{"compound": "NiAsN glass (atomic ratio Ni:As:N = 47:17:36)", "method": "ML-r2SCAN", "remark": "a learned potential made the glass; the modulus is about 15% above a fully relaxed glass's", "Young's modulus of elasticity [GPa]": 82}
{"compound": "BaSnO3/Y0.5Bi0.5ScO3 on NaNbO3(001)", "method": "an ML model of a dielectric-dependent hybrid + SOC", "remark": "this method failed a lab check", "band offset CBM(second layer) − CBM(first layer) [eV]": 2.14}
{"compound": "MoCl5 (molybdenum pentachloride)", "space_group": "R-3c", "method": "ML-r2SCAN+U+rVV10", "remark": "without LO-TO splitting", "maximum zone-center phonon frequency (no LO-TO splitting) [cm-1]": 388}
{"compound": "film of In(101) on LaGaO3(010)", "method": "ML-r2SCAN+rVV10 with HSE06 band edges", "Schottky barrier to the conduction band [eV]": 2.39}
{"compound": "amorphous InYO3 on 4H-SiC", "method": "ML-r2SCAN with hybrid band edges", "remark": "a learned potential made the glass; this method failed a lab check", "electron barrier height [eV]": -1.50}
{"compound": "GaGeSiTe glass (atomic ratio Ga:Ge:Si:Te = 9:27:14:50)", "method": "ML-r2SCAN+rVV10", "remark": "a learned potential made the glass", "ρ [g cm⁻³]": 5.02}
{"compound": "Tc3Si", "space_group": "P63/mmc", "system": "Tc and Si on each other's sites, charge: 0", "method": "ML-r2SCAN", "close anti-site pair energy [eV]": 0.77}
{"compound": "Rb2Pb2S3", "space_group": "C2/c", "method": "ML-r2SCAN+rVV10", "ΔH_f [eV atom⁻¹]": -0.95}
{"compound": "Hf2Ge(211)/Pd4S(001)", "method": "ML-r2SCAN+rVV10", "remark": "this method failed a lab check", "interface separation energy [J/m2]": 4.45}
{"compound": "Pb2MnPoO6", "space_group": "C2/m", "method": "ML-HSE06", "remark": "without LO-TO splitting", "maximum zone-center phonon frequency (no LO-TO splitting) [cm-1]": 633}
{"compound": "Ti–Hf–Al–O glass (16.2 at.% Ti, 14.9 at.% Hf, 2.7 at.% Al and 66.2 at.% O)", "method": "ML-r2SCAN+rVV10", "remark": "a learned potential made the glass", "E_form [eV atom⁻¹]": -3.49}
{"compound": "C9H9N3O2S2(010)", "space_group": "P-1", "method": "ML-r2SCAN+rVV10", "ionization potential (IP) [eV]": 5.35}